## At2SnO3 (space group P212121), interstitial H
ML-DD-RSH-CAM results
remark: further charges may be stable
charge-state transition level (1+/0) referenced to the VBM: 1.47 eV

## Ag5Pb3 (space group Cmcm, #63)
ML-r²SCAN results
E_f: 0.08 eV per atom

## (111) MnNbO4 surface (space group P-1, #2)
ML-r²SCAN results
ionization energy: 6.35 eV

## C2/c Nb2O5 (111)/Pm-3m KZnF3 (110) junction
ML-r2SCAN+rVV10 results
remark: this method failed a lab check
W_sep: 1.00 J m-2

## La3Mg6V2Si2Ni10 (space group P3, #143)
ML-r²SCAN results
free-carrier plasma frequency: 1.80 eV

## (112) Ni3Pd2 surface (space group P-1, #2)
ML-r²SCAN results
electron work function: 4.79 eV

## Y5Zn2In (space group P4_2/mmc, #131)
ML-r²SCAN results
free-carrier plasma frequency: 1.92 eV

## CuCoP2O7 (space group P1, #1), neutral V_O defect, O-rich
ML-r²SCAN results
energy of formation: 3.33 eV

## MgSn2O5 (space group Pbam, #55), one magnesium and one tin atom with their lattice sites swapped, charge: 0
ML-r²SCAN results
ΔE for site exchange of a nearby atom pair: 0.49 eV

## bilayer VI2
ML-r2SCAN+rVV10 results
remark: this method failed a lab check
work of separation W_sep: 0.206 J m-2

## (001) NbCrP surface (space group Pnma, #62)
ML-r²SCAN results
E_surf: 2.36 J m-2

## Mg5CdS6 (space group C2/m), P on S's site
ML-r2SCAN with HSE06 band edges results
remark: further charges may be stable
charge-state transition level (1+/0) referenced to the VBM: 0.75 eV

## MgGa2 (space group P6/mmm), (11-22) surface
ML-r²SCAN results
electron work function: 3.98 eV

## Sn4N2ICl (space group R-3m)
ML-r2SCAN+rVV10 results
effective hole mass: 0.34 m_0

## CuZn (110)/LaInO3 (001) interface
ML-r2SCAN+rVV10 with HSE06 band edges results
Schottky barrier to the conduction band: 1.60 eV

## HfRh3 on InAlP2(001)
ML-r²SCAN results
interfacial energy: -0.17 J m-2